Surrogate-model predictions

## diamond-cubic carbon, S hopping between interstitial positions, q = +1
ML-predicted r2SCAN meta-GGA results
migration barrier: 2.48 eV

## monoclinic zirconium oxide, substitutional Ba on the Zr site neighboring substitutional C on the O site
surrogate HSE06 hybrid DFT results
binding energy (Fermi level at the host's own trapped hole's level, positive if bound): 0.95 eV

## HfO2 (Pca21), Ta on Hf's site next to interstitial C
surrogate HSE06 hybrid DFT results
remark: shallow levels aren't counted
charge-state transition level (5+/3+) referenced to the VBM: 2.9 eV

## 4H-carborundum, V_C-mediated I_C diffusion, q = -1
surrogate r2SCAN meta-GGA results
migration barrier: 4.28 eV

## wurtzite GaN (P63mc), interstitial F next to interstitial K
surrogate HSE06 hybrid DFT results
binding energy (Fermi energy at the conduction band edge, positive if bound): 0.87 eV

## corundum (aluminium oxide), substitutional Ge on the Al site neighboring substitutional K on the Al site
ML-estimated HSE06 hybrid DFT results
binding energy (Ge_Al′ + K_Al′′ -> (Ge_Al-K_Al)′′′, positive if bound): -0.4 eV

## diamond cubic elemental silicon (Fd3̄m, no. 227), interstitial Mn neighboring the Si self-interstitial
surrogate HSE06 hybrid DFT results
binding energy (Fermi energy at the conduction band edge, positive if bound): 2.33 eV

## alpha-quartz silicon(IV) oxide, substitutional Ag on the Si site neighboring interstitial Cr
ML-predicted HSE06 hybrid DFT results
remark: shallow levels aren't counted
charge-state transition level (+/0) referenced to the VBM: 2.61 eV